Compound, Space group, Case, Functional, Remark, Formation energy with Fermi level at valence band top (charge 0) [eV]
ZnTiO3, No. 161, "H interstitial, growth conditions most conducive to defect formation", ML-r²SCAN with HSE06 band edges, further charges may be stable, 1.93
GeAsS, No. 52, "H interstitial, growth conditions most conducive to defect formation", ML-r²SCAN+rVV10 with HSE06 band edges, further charges may be stable, 2.08
Mg3HgTe4, No. 215, "N atom occupying a Te lattice site, growth conditions most conducive to defect formation", ML-r²SCAN+rVV10 with HSE06 band edges, further charges may be stable, 3.46
Mg2TiSiAs4, No. 82, "P atom occupying a Si lattice site, growth conditions most conducive to defect formation", ML-r²SCAN with HSE06 band edges, further charges may be stable, 1.63